Please note that all values here are machine-learned estimates of the indicated method's results, not actual calculations or measurements. Some random noise has been added.

Method: estimated HSE06; property: pair binding energy (neutral charge states, negative if unbound); structure: a pair of adjacent defects in monolayer MoSe2 comprising an extra C atom on the monolayer and one Ta atom adsorbed on the sheet; value: 1.2 eV.
For B substituting for Mo immediately neighbouring Ga substituting for Mo in monolayer MoSe2 (remark: all defects neutral), we find the estimated HSE06 defect-pair binding energy to be about 1.35 eV.
The estimated HSE06 result for the binding energy (neutral pair relative to its separate neutral parts, positive if bound) of the Ru-on-W substitution paired with one Cu atom adsorbed on the sheet at nearest-neighbour distance in monolayer WS2 is about 2.0 eV.
Here the neutral-pair binding energy (positive when the pair is more stable than its separate neutral parts) for a complex of Mg on the Zr sublattice and one Ca atom in place of a host Zr atom at nearest-neighbour separation in HfZrO4 is given by estimated HSE06 as -0.7 eV.
For Ni on the In sublattice next to one Na atom in an interstitial position in InGaAs2, the estimated HSE06 neutral binding energy (referenced to the two isolated neutral defects, positive if pairing is favoured) is 0.4 eV.
The entry for the S vacancy in the first coordination shell of interstitial W in bulk 2H-WS2 records the estimated HSE06 binding energy (energy released when two neutral defects form a neutral pair) as 2.7 eV.
Note on the nearest-neighbour pair of a single Li atom replacing Al and the Co_i defect in Al2O3 (R-3c) (remark: all defects neutral): defect-defect binding energy with estimated HSE06 is about 8.4 eV.
Estimated pairwise binding energy for orthorhombic Si2N2O containing the H interstitial and one Pd atom in place of a host N atom as nearest neighbours (remark: all defects neutral) (estimated HSE06): about 3.15 eV.
For the Ru interstitial adjacent to Se at a site normally held by O in HfO2 (Pca21) (remark: all defects neutral), the estimated HSE06 defect-pair binding energy is about 0.8 eV.
For a defect pair in BeO with the Au interstitial next to In at a site normally held by Be, the binding energy (cost of moving the two defects far apart, all species neutral) expected from estimated HSE06 is 4.60 eV.
With the estimated HSE06 functional, the pair binding energy (neutral charge states, negative if unbound) for the nearest-neighbour configuration of Bi on the P sublattice and Zr occupying one Ga site in zinc-blende GaP works out to 0.4 eV.
Evaluating the pair binding energy for the nearest-neighbour configuration of the Au_N substitutional defect and the P_O substitutional defect in orthorhombic Si2N2O (remark: all defects neutral) with estimated HSE06 gives 1.61 eV.
The value we adopt for the estimated HSE06 binding energy (separated minus paired, all defects neutral) of the 1NN complex of Sb occupying one O site with Br on the O sublattice in rutile SnO2 is 0.7 eV.
Method: estimated HSE06; property: binding energy (energy released when two neutral defects form a neutral pair); structure: the first-neighbour pair formed by a single Ca atom replacing Cd and Ni at a site normally held by Cd in CdTe; value: about 0.47 eV.
If estimated HSE06 is used for a single Cl atom replacing O in the first coordination shell of the Bi_Y substitutional defect in Y2O3 (Ia-3) (remark: all defects neutral), the resulting defect-pair binding energy is about 0.7 eV.
The entry for zinc-blende GaP containing the Ag-on-Ga substitution and the C interstitial as nearest neighbours records the estimated HSE06 pair stabilization energy (energy saved by combining two neutral defects into a neutral complex) as about 1.3 eV.
